# Values estimated by a neural network for materials that may not exist (not simulated directly)

[ML-r2SCAN+rVV10] Co2H25C19Br4N21O7 (space group P-1): mean electron effective mass = 22 m_e
[an ML model of a dielectric-dependent hybrid+SOC] LaAl0.25Sc0.75O3/Ca0.5Pb0.5Hf0.25Ge0.75O3 on KTaO3(001) (remark: this method failed a lab check): electron barrier from the first layer into the second = -2.0 eV
[ML-r2SCAN] RbSc3Ta2Se2O16 (space group P2/c): predicted band gap = 2.8 eV
[ML-r2SCAN+U] MnSc2TiO6 (space group R3): predicted band gap = 2.7 eV
[ML-r2SCAN+rVV10] WB2(0001) on top of Ta2B(001) (remark: this method failed a lab check): work of separation = 6.8 J/m²
[ML-r2SCAN] PrMnNi4 (space group Cmmm), (151)-oriented surface: surface energy = 1.8 J/m2
[ML-r2SCAN] FeAlIn (space group Cmcm): plasma frequency = 2.9 eV
[ML-r2SCAN+U] MgMn2MoO6 (space group P2_1): hole mass = 6 m_e
[ML-r2SCAN] Pd4Ga3 (space group R-3), (14-50) surface: work function = 4.8 eV
[ML-r2SCAN+rVV10] Sc(10-10)–monolayer MoSe2 interface: unrelaxed work of separation = 2.9 J/m²
[ML-r2SCAN+rVV10] Ca4PbS5 (space group C2/m), temperature: 300: mean lattice thermal conductivity with one isotope of each element at 300 K by the Boltzmann equation in r2SCAN = 4 W/(m K)
[ML-r2SCAN+rVV10] PtSbPS4 (space group Fdd2): hole mass = 1.1 m_e